Estimates for ideal, clean interfaces

| formula | theory | work of separation [J/m²] |
|---|---|---|
| cubic C(110)/Ar(111) interface | ML-r2SCAN+rVV10 | 0.22 |